# Properties predicted by machine learning for materials that may not exist

crystal & symmetry & case & method & remark & result \\
\hline
intermetallic LiPd2Ga (001) surface & I4/mmm, tetragonal & - & ML-r²SCAN & - & WF 3.49 eV \\
intermetallic TaNi6Sn (101) surface & P4/mmm, tetragonal & - & ML-r²SCAN & - & γ_surf 2.30 J/m² \\
yttrium scandium oxide Y3Sc5O12 & Ia-3d, cubic & - & ML-r²SCAN & without LO-TO splitting & highest phonon wavenumber at q = 0 (without LO–TO splitting) 757 cm^-1 \\
Sb(0001) coating on rutile-type RuO2(100) & - & - & ML-r²SCAN+rVV10 & this method failed a lab check & work of separation 0.81 J/m² \\
Ca2Zr2WO5 & Pm-3n & - & ML-r²SCAN+U & - & G-modulus 77 GPa \\
HfMgSb2P2O13 & P2_12_12_1, orthorhombic & - & ML-HSE06 & - & optical dielectric constant 3.06 \\
intermetallic HfCoPt & Cmcm, orthorhombic & - & ML-r²SCAN & - & heat of formation -0.69 eV/atom \\
Bi8PdTa6WO32 & P1 & (001) surface & ML-r²SCAN & - & γ_surf 0.89 J/m² \\
PtGa2/AlN(0001) & - & - & ML-r²SCAN with HSE06 band edges & this method failed a lab check & n-type SBH 2.83 eV \\
Tm2CdPb3 & R-3 & - & ML-r²SCAN & - & G-modulus 21.0 GPa \\
glassy Si24.3Al12.9Sr3.2O36.3N23.2 & - & - & ML-HSE06 & a learned potential made the glass & predicted E_g (with band tails) 4.39 eV \\
CoV/amorphous HfSiO4, interfacial oxygen 4.5 nm⁻² & - & - & ML-r²SCAN & a learned potential made the glass; this method failed a lab check & EWF 4.68 eV \\
Ag2YMg2 & R-3m & (11-20) surface & ML-r²SCAN & - & WF 3.82 eV \\
intermetallic Y2CoIn8 & P4/mmm, tetragonal & - & ML-r²SCAN & - & K_0 67 GPa \\
Zn4TiGeO8 & R3m, rhombohedral & - & ML-HSE06 & - & predicted band gap 3.67 eV \\
TlSc4O6I & P6/mmm, hexagonal & - & ML-r²SCAN+rVV10 & - & effective mass of electrons 1.07 m_e \\
Gd2H2I3Br & P3m1, trigonal & - & ML-r²SCAN+rVV10 & - & heat of formation -1.45 eV/atom \\
intermetallic Th2Au2Hg & P4/mbm, tetragonal & - & ML-r²SCAN & - & Drude plasma frequency 3.58 eV \\
WS2(0001)/InGaN2(100) [wurtzite (11-20)] heterojunction & - & - & ML-r²SCAN+rVV10 with HSE06 band edges & - & ΔE_v (WS2 relative to InGaN2) 0.05 eV \\
Sc3Ti2Nb3Se10 & I-4 & - & ML-optB86b-vdW & - & predicted band gap 0.00 eV \\
Zr3AsTe3 (11-20) surface & P6_3/m, hexagonal & - & ML-r²SCAN+D4 & - & WF 4.37 eV \\
Cd3Fe/amorphous Al2O3, interfacial oxygen 2 nm⁻² & - & - & ML-r²SCAN & a learned potential made the glass; this method failed a lab check & EWF 4.48 eV \\
cesium molybdenum phosphide Cs6MoP4 & P6_3mc, hexagonal & - & ML-r²SCAN+rVV10 & without LO-TO splitting & highest phonon wavenumber at q = 0 (without LO–TO splitting) 376 cm^-1 \\
Cu(001) on ThO2(111) (fluorite structure) & - & - & ML-r²SCAN+rVV10 with HSE06 band edges & - & n-type SBH 2.36 eV \\